Approximate values: calculated results with some random noise added.

Evaluating the band offset shift (Si0.5Ge0.5 − Ge) for Pb substituting for Ge or Si at the interface between Si0.5Ge0.5 and the Ge(001) substrate (0.78×10¹⁴/cm²) (remark: the alloy is an ordered stand-in) with approximate r²SCAN gives -0.03 eV.
In this work, the band offset shift (GaAs − Ge) for carbon occupying the germanium site at the interface of GaAs grown on (001)-oriented germanium (1.55×10¹⁴/cm²) at the approximate r²SCAN level is 0.08 eV.
At the approximate HSE level, the band offset shift (InAs − GaSb) for nitrogen occupying the antimony site at the boundary between the InAs layer and the underlying GaSb(001) (1.33×10¹⁴/cm²) is about 0.09 eV.
Entry for interstitial H at the In0.5Ga0.5P/GaAs(001) interface (1.56×10¹⁴/cm²): approximate HSE band offset shift (In0.5Ga0.5P − GaAs) = about 0.0 eV.
Evaluating the band offset shift (AlN − GaN) for the B-for-Al or B-for-Ga substitution at the heterointerface of AlN on (0001)-oriented GaN (0.71×10¹⁴/cm²) with approximate r²SCAN gives about 0.0 eV.
The approximate r²SCAN number for the band offset shift (AlAs − GaAs) of Sc in place of Al or Ga at the interface of AlAs on GaAs(001) (1.56×10¹⁴ per cm²) is about 0.07 eV.
The approximate r²SCAN result for the band offset shift (Si0.75Ge0.25 − Si) of Pb in place of Ge or Si at the interface of Si0.75Ge0.25 on Si(001) (1.69×10¹⁴ per cm²) (remark: the alloy is an ordered stand-in) is about 0.00 eV.
If approximate r²SCAN is used for the Al-for-Ga or Al-for-In substitution at the heterointerface of In0.25Ga0.75As on (001)-oriented GaAs (1.56×10¹⁴/cm²), the resulting band offset shift (In0.25Ga0.75As − GaAs) is 0.00 eV.
As for the Fe-for-Al or Fe-for-Ga substitution at the heterointerface of AlN on (0001)-oriented GaN (2.85×10¹⁴/cm²), the band offset shift (AlN − GaN) with approximate HSE comes out at about -0.07 eV.
The approximate r²SCAN prediction for the band offset shift (Ge − Si) of the Ge/Si(001) heterojunction with Sn on an interfacial Ge or Si site (1.69×10¹⁴/cm²) is about -0.02 eV.
Next is the O interstitial at the interface between the Si layer and the underlying Si0.75Ge0.25(001) (1.66×10¹⁴/cm²) (remark: the alloy is an ordered stand-in; a nearly equal site gives another shift), where approximate r²SCAN puts the band offset shift (Si − Si0.75Ge0.25) at about -0.06 eV.
[approximate r²SCAN] The band offset shift (Si0.5Ge0.5 − Si) for C in place of Ge or Si at the interface of Si0.5Ge0.5 on Si(001) (0.84×10¹⁴ per cm²) (remark: the alloy is an ordered stand-in) is about -0.01 eV.
Turning to the Sc-for-Ga or Sc-for-In substitution at the heterointerface of In0.5Ga0.5As on (001)-oriented InP (1.43×10¹⁴/cm²), the approximate HSE band offset shift (In0.5Ga0.5As − InP) amounts to 0.0 eV.
